Surrogate-model predictions

Q: What does ML-HSE06 give for the Co_i-Co_i complex in silicon?
A: The energy lowering upon pairing, Co_i(+1) + Co_i(+1) → Co_i–Co_i(+2) is -0.26 eV.

Q: What does estimated HSE06 give for interstitial C next to interstitial N in α-quartz SiO2?
A: The binding energy for all-neutral constituents is 3.47 eV.

Q: What does ML-HSE06 give for Sr replacing a Ga atom next to an extra, interstitial Co atom in wurtzite GaN (remark: shallow levels aren't counted)?
A: The +1/0 charge-state transition energy above the VBM is 1.94 eV.

Q: What does ML-estimated HSE06 give for the interstitial As atom carrying total charge +2 in SiC (3C)?
A: The migration energy is 2.73 eV.

Q: What does ML-predicted r2SCAN give for the W interstitial carrying total charge +4 in HfO2 (polar orthorhombic)?
A: The hopping barrier for long-range diffusion is 2.73 eV.

Q: What does ML-predicted HSE06 give for an extra K atom between lattice sites next to C at an interstitial site in zinc-blende GaAs (remark: shallow levels aren't counted)?
A: The transition level above valence band (+1/0) is 0.81 eV.

Q: What does ML-HSE06 give for a complex of Sn at a site normally held by Zn and a single Zr atom replacing Zn at nearest-neighbour separation in zinc-blende ZnSe (remark: shallow levels aren't counted)?
A: The thermodynamic charge transition level (+1/0) from the valence band is 1.92 eV.

Task: estimate the ML-predicted HSE06 result for the Cu_Al substitutional defect and La substituting for Al on neighbouring sites in α-Al2O3.
Answer: binding energy (positive if they attract) (Fermi level at mid-gap) 0.38 eV